Estimated by a model fitted to DFT

compound	case	functional	binding energy (positive if they attract) (Fermi level at the conduction band's bottom) [eV]
antiferrodistortive TiSrO3	substitutional C on the O site next to Mn at an interstitial site (C_O–Mn_i)	ML-DFT-HSE06	0.35